Estimated by a model fitted to DFT

At the ML-HSE06 level, B on Al's site next to C on Al's site in wurtzite AlN (remark: shallow levels aren't counted) shows a transition level above valence band (-1/-3) of 5.06 eV.

At the surrogate HSE06 level, the Y_Si-H_i complex in HfSiO4 in I41/amd (remark: shallow levels aren't counted) shows a transition level above valence band (0/-2) of 5.23 eV.

According to ML-HSE06, substitutional chromium on the carbon sublattice beside beryllium in place of one carbon atom in diamond (C) (remark: shallow levels aren't counted) has a thermodynamic charge transition level (0/-1) from the valence band of 3.42 eV.

At the ML-predicted HSE06 level, the Hf_Mo-Lu_Mo complex in bulk 2H-MoS2 (remark: shallow levels aren't counted) shows a thermodynamic -2/-3 level above the valence band of 1.1 eV.

At the surrogate HSE06 level, the B_Hf-Ti_Hf pair in polar orthorhombic HfO2 (remark: shallow levels aren't counted) shows a transition level above valence band (+3/+2) of 0.38 eV.

At the ML-predicted HSE06 level, interstitial H next to interstitial Li in 2H-WSe2 in P63/mmc (remark: shallow levels aren't counted) shows a transition level above valence band (+1/0) of 1.18 eV.

According to ML-predicted HSE06, the V_As defect and substitutional Ca on the Ga site on neighbouring sites in zinc-blende GaAs (remark: shallow levels aren't counted) has a ε(0/-2) referenced to the valence band edge of 1.07 eV.

At the estimated HSE06 level, the Mo_Be-Si_O complex in wurtzite BeO in P63mc (remark: shallow levels aren't counted) shows a E(+4/+2) − E_VBM of 1.49 eV.